Estimates for ideal, clean interfaces

1. film of Mo(100) on YZn(111): ML-predicted r²SCAN+rVV10 work per unit area to separate the interface into two free surfaces 3.49 J/m2